Surrogate-model predictions

| formula | method | remark | work of separation [J/m²] |
|---|---|---|---|
| Pt3Sn(111) bonded to NbSi2(0001) (C40 type) | ML-predicted r2SCAN+rVV10 | this method has passed no lab check, and failed one on pairs that react | 3.8 |
| Pt(001) on LiGaO2(010) (β-NaFeO2 structure) | ML-predicted r2SCAN+rVV10 | this method failed a lab check: a work of adhesion's change between two substrates | 1.7 |
| Pb(111) bonded to BeAl2O4(101) (olivine type) | ML-predicted r2SCAN+rVV10 | this method failed a lab check: a work of adhesion's change between two substrates | 0.7 |
| Ti3InN(111) [Pm-3m]/AlInAs2(100) [P-4m2] [zincblende (110)] interface | ML-predicted r2SCAN+rVV10 | this method failed a lab check: work of separation | 2.1 |
| V3S(110) [I-42m]/SrSn(111) [Cmcm] interface | ML-predicted r2SCAN+rVV10 | - | 1.3 |
| P63/mmc Zn(0001) on Pm-3m ScPt(110) | ML-predicted r2SCAN+rVV10 | - | 2 |
| Cr(100) [Im-3m]/HgCdO2(100) [C2/m] interface | ML-predicted r2SCAN+rVV10 | this method failed a lab check: work of separation | 3.3 |
| Tl2PtCl6(111) [Fm-3m]/Ca2SnO4(010) [Pbam] interface | ML-predicted r2SCAN+rVV10 | - | 0.9 |
| Nb3B2(100) [P4/mbm]/GaSb(110) [F-43m] interface | ML-predicted r2SCAN+rVV10 | this method failed a lab check: work of separation | 2.6 |
| Pm-3m SrHg(100) on Pm-3m NiAl(110) | ML-predicted r2SCAN+rVV10 | - | 1.9 |
| Mo3B2(100) [P4/mbm]/TaB(001) [Cmcm] interface | ML-predicted r2SCAN+rVV10 | - | 5 |
| Ru2B3(10-12) [P63/mmc]/PbTiO3(100) [Pm-3m] interface | ML-predicted r2SCAN+rVV10 | this method failed a lab check: work of separation | 2.4 |